ML-HSE06 predicts that K2CeCoO4 (potassium cerium cobalt oxide) (I-4) has a predicted energy gap of 2.8 eV. ML-HSE06 predicts that Y6SnS4 (yttrium tin sulfide) (R3) has a predicted energy gap of 0.0 eV. an ML model of an optimally tuned hybrid with spin-orbit coupling predicts that PtSbPS4 (P21) has a predicted energy gap of 2.1 eV. ML-HSE06 gives CoAlO3 (cobalt aluminum oxide) (C2/c) a predicted energy gap of 3.8 eV. ML-DD-RSH-CAM with spin-orbit coupling predicts that SrFe2GeSiO8 (P21/c) has a predicted energy gap of 6.5 eV. ML-HSE06 gives PbNbF7 (lead niobium fluoride) (P21/m) a predicted energy gap of 5.8 eV. ML-evGW0 gives K9U5Tl6Te20 (potassium uranium thallium telluride) (P-31m) a predicted energy gap of 1.1 eV. ML-HSE06 gives K2LiAsS4 (Fddd) a predicted energy gap of 3.1 eV.